Estimated by a model fitted to DFT

cubic TaC(100) on top of cubic HfRu(110) by estimated r2SCAN+rVV10 -> separation work 3.44 J m-2
P63/mmc NiSb(10-10) on I4/mmm NbPd3(001) by estimated r2SCAN+rVV10 -> separation work 2.69 J m-2